Machine-learning estimates for possibly hypothetical materials

Compound & Space group & Theory & Remark & Result \\
\hline
largely disordered La/a-Al$_{2}$O$_{3}$ stack & - & ML-r2SCAN & a learned potential made the glass; this method failed a lab check & effective work function of the metal on the dielectric 3.36 eV \\
Mg3MoN4 & Pmn21 & ML-r²SCANh & - & low-frequency dielectric constant 9.2 \\